A machine-learned model estimated all of the following values to approximate the stated functional; they are not calculations or measurements. Some random noise has been added.

The estimated r2SCAN+rVV10 prediction for the separation energy per unit area (after relaxation, impurity kept on the side that minimizes the energy) of the TiN(001)/V2C(110) (ζ-Fe2N type) interface with titanium impurities at 4.6e14 cm⁻² (remark: this method has passed no lab check, and failed one on pairs that react) is 3.04 J m⁻².
The estimated DFT (r2SCAN) functional places the relaxed work of separation for Ru-terminated RuSi(111) (caesium chloride type) covered first with 8.2e14 nitrogen atoms per square centimetre and then with Na(110) (remark: not checked against measurements) at 2.0 J m⁻².
As for the Mo(110)/Ti-terminated TiB2(0001) (aluminium diboride type) boundary decorated with carbon at a coverage of 0.83 ML (remark: this method has passed no lab check, and failed one on pairs that react), the relaxed separation work with estimated r2SCAN+rVV10 comes out at about 6.90 J m⁻².
Estimated r2SCAN+rVV10 puts the relaxed work of separation (cost per unit area of detaching the film, with the impurity on the more favourable face) for a film of Ni(111) on PtCoO2(01-12) (delafossite type) with boron at 13.0 atoms per nm² at the interface (remark: this method has passed no lab check, and failed one on pairs that react) at about 2.9 J m⁻².
Density functional theory with estimated DFT (r2SCAN) puts the work of separation after relaxation for In(101) on Mo2C(111) (ζ-Fe2N type) with 9.2 nitrogen atoms per square nanometre trapped beneath the film (remark: not checked against measurements) at 0.8 J m⁻².
Checked the estimated r2SCAN+rVV10 relaxed separation work for an overlayer of Au(111) on TiN(001) (rock salt type) with oxygen at a dose of 1.2e15 cm^-2 at the buried interface (remark: this method has passed no lab check, and failed one on pairs that react) and got 0.6 J m⁻².
The entry for the K(110)/Ta-terminated TaN(0001) (tungsten carbide structure) interface after the addition of 10.1 boron atoms per square nanometre (remark: not checked against measurements) records the estimated DFT (r2SCAN) interfacial work of separation as 1.35 J m⁻².
The estimated DFT (r2SCAN) prediction for the relaxed separation work of an overlayer of Cu(111) on Ti2N(111) (anti-rutile type) with zirconium at 7.8 atoms per nm² at the buried interface (remark: not checked against measurements) is about 3.24 J m⁻².
Next is the In(101)/Ta2O5(111) (B-type pentoxide type) boundary decorated with 0.20 ML of oxygen (remark: not checked against measurements), where estimated DFT (r2SCAN) puts the separation energy per unit area (after relaxation, impurity kept on the side that minimizes the energy) at 0.7 J m⁻².
When the Pt(111)/YF3(010) (β-YF3 type) stack with 4.5 atoms of chromium per square nanometre between the layers (remark: not checked against measurements) is treated with estimated DFT (r2SCAN), the impurity-modified work of separation is 0.37 J m⁻².
For CuAu(101) bonded to SnO2(101) (rutile type) with an amount of hydrogen equivalent to 0.20 ML in between (remark: not checked against measurements), the film-substrate work of separation (including relaxation, with the impurity remaining on the surface where it is more stable) expected from estimated DFT (r2SCAN) is about 0.9 J m⁻².
